Estimates for ideal, clean interfaces

Q: What does ML-predicted r2SCAN+rVV10 give for AlN(0001)B/hexagonal MoS2(0001)?
A: The work of separation (WoS) is 0.6 J/m^2.

Task: estimate the ML-predicted r2SCAN+rVV10 result for Fd-3m MgAl2O4(100) on I4/mmm Ba2SnO4(001).
Answer: work of separation (WoS) 1.4 J/m^2

Q: What does ML-predicted r2SCAN+rVV10 give for ZrB2(10-11)/NiSb(10-10)?
A: The work of separation (WoS) is 1.6 J/m^2.

Task: estimate the ML-predicted r2SCAN+rVV10 result for Pm-3m VRh3(110) on Pm-3m LuMg(111).
Answer: work of separation (WoS) 4.9 J/m^2

Q: What does ML-predicted r2SCAN+rVV10 give for ThRh3(111)/Ag(111)?
A: The work of separation (WoS) is 2.8 J/m^2.

Q: What does ML-predicted r2SCAN+rVV10 give for Nb2AlC(0001)/Ti3O(10-10)?
A: The work of separation (WoS) is 4.1 J/m^2.

Q: What does ML-predicted r2SCAN+rVV10 give for Pm-3n V3Sb(110) on P6/mmm NbAu2(11-20)?
A: The work of separation (WoS) is 4.4 J/m^2.

Task: estimate the ML-predicted r2SCAN+rVV10 result for HfSi(110)/NbAs(103).
Answer: work of separation (WoS) 2.3 J/m^2

Q: What does ML-predicted r2SCAN+rVV10 give for ScSe(100)/CuS(0001)?
A: The work of separation (WoS) is 1.9 J/m^2.

Q: What does ML-predicted r2SCAN+rVV10 give for Sr(001) on MgF2(100) (rutile structure) (remark: this method failed a lab check: a work of adhesion's change between two substrates)?
A: The interfacial cleavage energy is 0.4 J/m^2.

Task: estimate the ML-predicted r2SCAN+rVV10 result for Sr3SiO(100)/ZnAl2S4(110).
Answer: work of separation (WoS) 1.4 J/m^2

Task: estimate the ML-predicted r2SCAN+rVV10 result for Ni3B(011)/Ti2O3(01-12).
Answer: work of separation (WoS) 2.6 J/m^2

Task: estimate the ML-predicted r2SCAN+rVV10 result for CoAl(110) on top of Ca-terminated orthorhombic perovskite-type CaSnO3(010) (remark: this method failed a lab check: a work of adhesion's change between two substrates).
Answer: interfacial cleavage energy 1.1 J/m^2

Task: estimate the ML-predicted r2SCAN+rVV10 result for Pd2Ge(10-10)/monoclinic HfO2(10-1) (remark: this method failed a lab check: work of separation).
Answer: work of separation (WoS) 1.4 J/m^2

Task: estimate the ML-predicted r2SCAN+rVV10 result for BaMg2Sb2(0001)/SrS(100).
Answer: work of separation (WoS) 0.8 J/m^2

Task: estimate the ML-predicted r2SCAN+rVV10 result for Cmc21 WP2(010) on F-43m AlSb(100) (remark: this method failed a lab check: work of separation).
Answer: work of separation (WoS) 1.3 J/m^2